- monolayer GaSe in contact with Ta(110): ML-r2SCAN+rVV10 unrelaxed work of separation W_sep 4.2 J m-2
- monolayer WSe2 in contact with TiSe2: ML-r2SCAN+rVV10 unrelaxed work of separation W_sep 0.3 J m-2
- monolayer GaSe in contact with NiTe2: ML-r2SCAN+rVV10 unrelaxed work of separation W_sep 0.3 J m-2
- monolayer HfSe2 in contact with Bi(0001): ML-r2SCAN+rVV10 unrelaxed work of separation W_sep 0.3 J m-2
- monolayer α-In2Se3 (octahedral In down) in contact with Os(0001): ML-r2SCAN+rVV10 unrelaxed work of separation W_sep 2.5 J m-2
- monolayer BiOI in contact with As(0001): ML-r2SCAN+rVV10 unrelaxed work of separation W_sep 0.2 J m-2
- monolayer WSSe (S side down) on Ta(100): ML-r2SCAN+rVV10 unrelaxed work of separation W_sep 2.4 J m-2
- monolayer WSSe (S side down) in contact with AuIn2(111): ML-r2SCAN+rVV10 unrelaxed work of separation W_sep 0.4 J m-2
- monolayer GaS in contact with Pd(111): ML-r2SCAN+rVV10 unrelaxed work of separation W_sep 1.2 J m-2
- monolayer MoSe2 in contact with Y(0001): ML-r2SCAN+rVV10 unrelaxed work of separation W_sep 2.0 J m-2
- monolayer MoSi2N4 in contact with Ir(100): ML-r2SCAN+rVV10 unrelaxed work of separation W_sep 0.5 J m-2
- monolayer SnSe2 on Sb(01-12): ML-r2SCAN+rVV10 unrelaxed work of separation W_sep 0.4 J m-2
- monolayer WSi2N4 in contact with Ru(10-10): ML-r2SCAN+rVV10 unrelaxed work of separation W_sep 0.6 J m-2
- monolayer HfSe2 on Co(10-10): ML-r2SCAN+rVV10 unrelaxed work of separation W_sep 1.1 J m-2
- monolayer GaS in contact with MoSi2(110): ML-r2SCAN+rVV10 unrelaxed work of separation W_sep 0.6 J m-2
- monolayer arsenene in contact with Pb(100): ML-r2SCAN+rVV10 unrelaxed work of separation W_sep 0.4 J m-2